{"compound": "BS2 (boron disulfide)", "space_group": "P21/c, monoclinic", "system": "Cl at the S position", "method": "ML-r2SCAN+rVV10 with HSE06 band edges", "remark": "further charges may be stable", "(+1/0) charge transition level above the VBM [eV]": 0.91}
{"compound": "ZnAs2 (zinc diarsenide)", "space_group": "P43212, tetragonal", "system": "O at the As position", "method": "ML-HSE06", "remark": "further charges may be stable", "(+1/0) charge transition level above the VBM [eV]": 0.75}